At the ML-r2SCAN+rVV10 level, InGaP2(001) [P-4m2] [zincblende (100)] on an AgAlSe2(110) [I-42d] substrate (remark: this method failed a lab check) shows a work of separation of 0.88 J/m².